According to ML-r2SCAN with HSE06 band edges, substitutional Li on the Mg site in As4Cu2Mg2Sr3 (P-3m1, trigonal) (remark: further charges may be stable) has a (1−/0) CTL above the VBM of 0.02 eV.

According to ML-r²SCAN, the (113) surface of In2AsP (P-4m2) has an E_vac − E_VBM of 5.20 eV.

According to ML-r²SCAN, Au2CuF8 (P2_1/c, monoclinic) has a clamped-ion dielectric permittivity ε(∞) of 3.09.

According to ML-r2SCAN+rVV10, ordered Cd0.5Hg0.5Ga2Te2S2 (P-3m1, trigonal) has a modulus of rigidity of 15.9 GPa.

According to ML-r²SCAN, a Cr3Ge/CdTe(001) stack has an interface energy per unit area of 1.66 J/m^2.

At the ML-r2SCAN+U level, Ba3Zn4Ni4B6O23 (P-1) (remark: without LO-TO splitting) shows a maximum zone-center phonon frequency (no LO-TO splitting) of 1290 cm-1.

At the ML model of a dielectric-dependent hybrid with spin–orbit coupling level, SrSnO3/Ba0.5Ca0.5HfO3 on KNbO3(001) (remark: this method failed a lab check) shows a conduction band step from the first layer to the second layer of 1.78 eV.

According to ML-r2SCAN+rVV10 with HSE06 band edges, tetragonal Cu2WS4(001) with a trigonal Ta2N(10-10) overlayer (remark: this method failed a lab check) has a φ_Bn of 0.71 eV.

According to ML-HSE06, B6C8Mg3 (C222_1, orthorhombic) has a predicted electronic band gap of 1.39 eV.

At the ML-HSE06 level, a H interstitial defect in O20Sn7Ti3 (Cmmm, orthorhombic) (remark: further charges may be stable) shows a (0/1+) CTL above the VBM of 3.13 eV.

According to ML-r2SCAN with HSE06 band edges, N vacancy in CaTiN2 (P4/nmm) (remark: further charges may be stable) has a (0/1+) CTL above the VBM of 1.98 eV.

According to ML-PBEsol, Tc2Yb (P6_3/mmc, hexagonal) has a compression modulus of 173 GPa.